compound  space group  system  theory  formation energy E$_{f}$ [eV]
MnCd$_{6}$Cu$_{9}$ReGe$_{5}$  Cmc2$_{1}$  neutral missing Cd atom, Cd-rich  ML-DFT-r2SCAN  0.62
Yb$_{2}$Ti$_{2}$V$_{2}$ReC$_{3}$  P6$_{3}$/mmc  neutral missing C atom, C-rich  ML-DFT-r2SCAN  2.46